Machine-learning estimates, not calculations

P4/mmm NbRu (101) grown on P6/mmm MgB2 (0001) / ML-estimated r2SCAN+rVV10 / interfacial work of separation: 5.52 J/m^2
Au(001) on CaO(110) (rock salt structure) / ML-estimated r2SCAN+rVV10 (remark: this method failed a lab check: a work of adhesion's change between two substrates) / interfacial work of separation: 1.31 J/m^2
Fm-3m PbSe(100) on Fm-3m MgO(100) / ML-estimated r2SCAN+rVV10 / interfacial work of separation: 0.44 J/m^2
Pm-3m HoRh (111) grown on R-3m LiCoO2 (0001) / ML-estimated r2SCAN+rVV10 (remark: this method failed a lab check: work of separation) / interfacial work of separation: 2.26 J/m^2
I-4 Zr3Te (110) grown on Im-3m Ta (110) / ML-estimated r2SCAN+rVV10 / interfacial work of separation: 3.95 J/m^2
Fd-3m LaRu2 (111) grown on P4/nmm PaAs2 (001) / ML-estimated r2SCAN+rVV10 / interfacial work of separation: 2.02 J/m^2
Pnma Mg2SiO4(100) on Fm-3m PbTe(100) / ML-estimated r2SCAN+rVV10 / interfacial work of separation: 0.62 J/m^2
Pm-3m HfRu (110) grown on Pm-3n Mo3Ge (110) / ML-estimated r2SCAN+rVV10 / interfacial work of separation: 4.43 J/m^2
Pa-3 PdSb2 (110) grown on F-43m CdTe (110) / ML-estimated r2SCAN+rVV10 (remark: this method failed a lab check: work of separation) / interfacial work of separation: 0.85 J/m^2
C2/m Nb6C5 (11-1) grown on P6_3/mmc Lu (0001) / ML-estimated r2SCAN+rVV10 / interfacial work of separation: 3.92 J/m^2
P6_3/mmc VP (10-10) grown on R3m InGaZnO4 (11-20) / ML-estimated r2SCAN+rVV10 (remark: this method failed a lab check: work of separation) / interfacial work of separation: 1.26 J/m^2
Amm2 BaTiO3(010) on Fm-3m NaCl(110) / ML-estimated r2SCAN+rVV10 / interfacial work of separation: 0.95 J/m^2
Fddd TiSi2 (001) grown on P6_3/mmc Lu (0001) / ML-estimated r2SCAN+rVV10 / interfacial work of separation: 3.11 J/m^2
I4/m Zr5Te4 (110) grown on Fm-3m Pt (100) / ML-estimated r2SCAN+rVV10 / interfacial work of separation: 2.71 J/m^2
Pm-3m LaPb3 (100) grown on Pm-3m RbGeI3 (110) / ML-estimated r2SCAN+rVV10 (remark: this method failed a lab check: work of separation) / interfacial work of separation: 0.58 J/m^2
P6_3/mmc Ru (10-10) grown on Cmcm CrB (010) / ML-estimated r2SCAN+rVV10 / interfacial work of separation: 5.54 J/m^2
Sc(0001) on NaF(001) (rock salt structure) / ML-estimated r2SCAN+rVV10 (remark: this method failed a lab check: a work of adhesion's change between two substrates) / interfacial work of separation: 0.55 J/m^2
R3m NiS (02-21) grown on Fm-3m PbF2 (110) / ML-estimated r2SCAN+rVV10 (remark: this method failed a lab check: work of separation) / interfacial work of separation: 0.36 J/m^2
Pm-3m CuAu3 (100) grown on Pnma NiSi (011) / ML-estimated r2SCAN+rVV10 / interfacial work of separation: 2.87 J/m^2
Fm-3m VN (100) grown on P2_13 CoSi (110) / ML-estimated r2SCAN+rVV10 / interfacial work of separation: 1.49 J/m^2
P6_322 BaAl2O4 (0001) grown on P-31m CaSb2O6 (11-20) / ML-estimated r2SCAN+rVV10 / interfacial work of separation: 2.32 J/m^2
P6_3/mmc Ru (10-10) grown on F-43m NdPdBi (110) / ML-estimated r2SCAN+rVV10 (remark: this method failed a lab check: work of separation) / interfacial work of separation: 3.05 J/m^2
Imm2 Cu2SnTe3 (010) grown on I4_1/amd ScVO4 (100) / ML-estimated r2SCAN+rVV10 (remark: this method failed a lab check: work of separation) / interfacial work of separation: 0.45 J/m^2
P4/nmm PbClF (001) grown on P4_2/mnm ZnSb2O6 (100) / ML-estimated r2SCAN+rVV10 / interfacial work of separation: 0.38 J/m^2
Pnma ZrPtGe (001) grown on Pm-3m PbTiO3 (100) / ML-estimated r2SCAN+rVV10 (remark: this method failed a lab check: work of separation) / interfacial work of separation: 1.63 J/m^2
R-3m PtTe (0001) grown on Pm-3n W (111) / ML-estimated r2SCAN+rVV10 / interfacial work of separation: 2.97 J/m^2
Pm-3m TiRu (100) grown on Pnnm PtO2 (100) / ML-estimated r2SCAN+rVV10 (remark: this method failed a lab check: work of separation) / interfacial work of separation: 6.25 J/m^2
Imma Zn2SnO4(001) [spinel (100)] on F-43m InAs(110) / ML-estimated r2SCAN+rVV10 / interfacial work of separation: 1.03 J/m^2
P6_3/mmc Cd (10-11) grown on F-43m BN (110) / ML-estimated r2SCAN+rVV10 (remark: this method failed a lab check: work of separation) / interfacial work of separation: 0.55 J/m^2
P2_1/c Pd7Se2 (001) grown on R-3m KSmS2 (10-14) / ML-estimated r2SCAN+rVV10 (remark: this method failed a lab check: work of separation) / interfacial work of separation: 1.02 J/m^2
Im-3m Nb(111) on R-3m NiCl2(0001) / ML-estimated r2SCAN+rVV10 (remark: this method failed a lab check: work of separation) / interfacial work of separation: 0.68 J/m^2
I41/amd Sn(110) on Pm-3m Ni3Ge(111) / ML-estimated r2SCAN+rVV10 / interfacial work of separation: 2.52 J/m^2